Estimates for ideal, clean interfaces

L12 ThRh3(111)/hexagonal Ta5N6(0001) stack by ML-estimated r2SCAN+rVV10 => separation work 3.18 J m-2
I4/mmm In(101) on F-43m GaP(111)B by ML-estimated r2SCAN+rVV10 (remark: this method failed a lab check: work of separation) => separation work 1.38 J m-2
Tl(0001) on NiSi(210) (MnP structure) by ML-estimated r2SCAN+rVV10 (remark: this method has passed no lab check, and failed one on pairs that react) => ideal work of separation (W_sep) 1.5 J m-2
tetragonal MnIr(101)/rhombohedral CaMgC2O6(10-14) stack by ML-estimated r2SCAN+rVV10 (remark: this method failed a lab check: work of separation) => separation work 0.74 J m-2
tetragonal Ba2CaWO6(110)/rhombohedral Ba2BiSbO6(01-12) stack by ML-estimated r2SCAN+rVV10 => separation work 1.43 J m-2
monoclinic MoO2(10-1)/Td-WTe2(001) stack by ML-estimated r2SCAN+rVV10 => separation work 0.3 J m-2
trigonal Hf2N2S(0001)/tetragonal LuVO4(100) stack by ML-estimated r2SCAN+rVV10 => separation work 1.02 J m-2
O-terminated PdCoO2(0001)–Ni(111) interface by ML-estimated r2SCAN+rVV10 (remark: this method has passed no lab check, and failed one on pairs that react) => ideal work of separation (W_sep) 3.68 J m-2
hexagonal LaGa2(0001)/cubic Ir(110) stack by ML-estimated r2SCAN+rVV10 => separation work 4.27 J m-2
bcc Li(110)/cubic BeSe(100) stack by ML-estimated r2SCAN+rVV10 (remark: this method failed a lab check: work of separation) => separation work 1.18 J m-2
I-42d SiO2(110) on P42/mmc PtS(101) by ML-estimated r2SCAN+rVV10 => separation work 1.47 J m-2
rhombohedral Ti5Al2C3(0001)/cubic AlAs(111)A stack by ML-estimated r2SCAN+rVV10 (remark: this method failed a lab check: work of separation) => separation work 2.83 J m-2